Machine-learning estimates, not calculations

At the ML-estimated r2SCAN+rVV10 level, Fm3̄m NiSi₂(111)/Pnnm NiSb₂(010) shows a work of separation of 1.31 J/m².

At the ML-estimated r2SCAN+rVV10 level, Pm-3m YbIn(111) on Fm-3m PtIn2(111) shows a work of separation of 1.9 J/m².

At the ML-estimated r2SCAN+rVV10 level, I4/mmm HfH2(101) on R-3m MgCN2(01-12) (remark: this method failed a lab check: work of separation) shows a work of separation of 0.76 J/m².

At the ML-estimated r2SCAN+rVV10 level, Pm-3m SrMg(111) on Pnma SrCaSi(100) (remark: this method failed a lab check: work of separation) shows a work of separation of 1.08 J/m².

According to ML-estimated r2SCAN+rVV10, P213 PtAl(111) on P-31m InSiTe3(0001) (remark: this method failed a lab check: work of separation) has a work of separation of 1.53 J/m².

According to ML-estimated r2SCAN+rVV10, Pm3̄m PdCu₃(110)/I4/mmm TiAl₃(112) has a work of separation of 3.72 J/m².

According to ML-estimated r2SCAN+rVV10, P6/mmm NbAu2(11-20) on Fm-3m ThP(100) has a work of separation of 2.57 J/m².

According to ML-estimated r2SCAN+rVV10, Fm3̄m Co₂FeAl(100)/Fm3̄m Ca(110) has a work of separation of 2.58 J/m².